Surrogate-model predictions

PrMg(110) [Pm$\bar{3}$m] grown on FePd(001) [P4/mmm]
functional: ML-estimated r2SCAN+rVV10
work of separation W$_{sep}$: 2.85 J m-2

YNiBi(110) [F$\bar{4}$3m] grown on Na$_2$O(110) [Fm$\bar{3}$m]
functional: ML-estimated r2SCAN+rVV10
work of separation W$_{sep}$: 1.06 J m-2

W(110) coating on NiSi$_2$(110)
functional: ML-estimated r2SCAN+rVV10
remark: this method has passed no lab check, and failed one on pairs that react
work of separation W$_{sep}$: 4.43 J m-2

Pn-3m SiC2N4(100) on Fm-3m NaBr(100)
functional: ML-estimated r2SCAN+rVV10
work of separation W$_{sep}$: 0.31 J m-2

Mo$_2$GaC(0001) [P6$_3$/mmc] grown on Ru$_5$Si$_3$(010) [Pbam]
functional: ML-estimated r2SCAN+rVV10
work of separation W$_{sep}$: 5.27 J m-2

TaIr$_3$(111) [Pm$\bar{3}$m] grown on Zn$_2$V$_2$O$_7$(110) [C2/m]
functional: ML-estimated r2SCAN+rVV10
remark: this method failed a lab check: work of separation
work of separation W$_{sep}$: 1.73 J m-2

ScB$_2$(11$\bar{2}$0) [P6/mmm] grown on PrOCl(001) [P4/nmm]
functional: ML-estimated r2SCAN+rVV10
remark: this method failed a lab check: work of separation
work of separation W$_{sep}$: 0.54 J m-2

BeS(110) [F$\bar{4}$3m] grown on Sr$_3$SiO(100) [Pnma]
functional: ML-estimated r2SCAN+rVV10
work of separation W$_{sep}$: 0.68 J m-2

C2/c BiVO4(010) on P-43n Ag3PO4(110)
functional: ML-estimated r2SCAN+rVV10
work of separation W$_{sep}$: 0.66 J m-2

Zr(0001) coating on RuB$_2$(210)
functional: ML-estimated r2SCAN+rVV10
remark: this method has passed no lab check, and failed one on pairs that react
work of separation W$_{sep}$: 4.66 J m-2

InTe(111) [Fm$\bar{3}$m] grown on Ca(111) [Fm$\bar{3}$m]
functional: ML-estimated r2SCAN+rVV10
work of separation W$_{sep}$: 2 J m-2

Cu(111) [Fm$\bar{3}$m] grown on Y$_5$Ge$_3$(0001) [P6$_3$/mcm]
functional: ML-estimated r2SCAN+rVV10
work of separation W$_{sep}$: 2.34 J m-2

Ru(10$\bar{1}$0) [P6$_3$/mmc] grown on SiS$_2$(010) [Ibam]
functional: ML-estimated r2SCAN+rVV10
remark: this method failed a lab check: work of separation
work of separation W$_{sep}$: 1.98 J m-2

Pm-3m NiAl(110) on I4/mcm Cr5B3(112)
functional: ML-estimated r2SCAN+rVV10
work of separation W$_{sep}$: 4.25 J m-2

ScAlN$_2$(110) [Pmc2$_1$] [wurtzite (10-10)] grown on Ag$_2$O(110) [Pn$\bar{3}$m]
functional: ML-estimated r2SCAN+rVV10
work of separation W$_{sep}$: 2.04 J m-2

MgSb$_2$O$_6$(001) [P4$_2$/mnm] grown on KBr(100) [Fm$\bar{3}$m]
functional: ML-estimated r2SCAN+rVV10
work of separation W$_{sep}$: 0.86 J m-2